Surrogate-model predictions

| crystal | space group | case | functional | migration barrier [eV] |
|---|---|---|---|---|
| monoclinic zirconium dioxide | - | migration of the Re_{Zr}–V_{Zr} pair, singly negative | ML-predicted r²SCAN | 3.23 |
| 4H-silicon carbide | - | migration of the manganese interstitial, net charge 0 | ML-r²SCAN | 2.51 |
| rutile germania | - | migration of the Fe_{Ge}–V_{Ge} pair, net charge -5 | ML-estimated r²SCAN | 2.47 |
| zinc-blende ZnS | - | migration of the Sc_{Zn}–V_{Zn} pair, singly negative | ML-estimated r²SCAN | 1.44 |
| orthorhombic yttrium trifluoride | - | migration of the bismuth interstitial, singly negative | ML-predicted r²SCAN | 0.83 |
| bulk 2H-tungsten diselenide | - | migration of the silicon interstitial, net charge 0 | ML-r²SCAN | 0.94 |
| zircon-type hafnium orthosilicate | - | migration of the scandium interstitial, triply positive | ML-HSE06 | 0.77 |
| Al2O3 | C2/m | Ga migration by the interstitial mechanism, θ-phase, charge -1 | ML-predicted r²SCAN | 0.45 |
| GaAs | F-43m | Zr migration by the interstitial mechanism, zinc-blende, charge 0 | estimated r²SCAN | 1.72 |
| hexagonal lanthana | - | migration of the cobalt interstitial, singly negative | ML-HSE06 | 0.87 |
| rhombohedral yttrium oxyfluoride | - | migration of the W_{Y}–V_{Y} pair, doubly negative | surrogate HSE06 | 3.52 |
| InP | F-43m | S migration by the interstitial mechanism, zinc-blende, charge -2 | ML-r²SCAN | 1.08 |
| diamond-cubic carbon | - | migration of the sulfur interstitial, doubly positive | ML-estimated r²SCAN | 4 |
| zinc telluride | - | migration of the phosphorus interstitial, net charge 0 | ML-HSE06 | 0.5 |
| aluminum arsenide | - | migration of the Cd_{Al}–V_{Al} pair, net charge -4 | ML-predicted r²SCAN | 1.99 |
| tetragonal STO | - | migration of the fluorine interstitial, singly positive | ML-predicted HSE06 | 2.19 |
| α-quartz silicon dioxide | - | migration of the Se_{O}–V_{O} pair, net charge 0 | surrogate HSE06 | 5.24 |
| bixbyite yttria | - | migration of the argon interstitial, net charge 0 | estimated r²SCAN | 1.43 |
| garnet Y3Al5O12 | - | migration of the antimony interstitial, singly negative | estimated HSE06 | 0.7 |
| rhombohedral LAO | - | migration of the palladium interstitial, doubly positive | ML-predicted HSE06 | 2.3 |
| rhombohedral lithium tantalate | - | migration of the manganese interstitial, doubly positive | ML-estimated r²SCAN | 1.75 |
| hexagonal boron nitride | - | migration of the Cl_{N}–V_{N} pair, triply positive | surrogate r²SCAN | 5.32 |
| bixbyite scandia | - | migration of the F_{O}–V_{O} pair, triply positive | ML-estimated r²SCAN | 1.02 |
| GaN | P63mc | Fe migration by the interstitial mechanism, wurtzite, charge +3 | surrogate HSE06 | 1.59 |